Surrogate-model predictions for real and hypothetical materials (not simulated directly):

Task: estimate the ML-r²SCAN result for K2GaBC8O16 (space group P1).
Answer: valence-band hole effective mass 13.6 m₀